compound, theory, barrier height for holes going from SrZnO2 to Al2O3 [eV]
SrZnO2(100) (Pnma)/Al2O3(0001) (R-3c) heterointerface, ML-r²SCAN+rVV10 with HSE06 band edges, 1.45